The ML-estimated atomic volume Ω of Sr2Sc2As2OF2 is 18.28 Å³/atom. The ML-estimated atomic volume Ω of Ba1 Ge2 O7 Zr1 is 15.03 Å³/atom.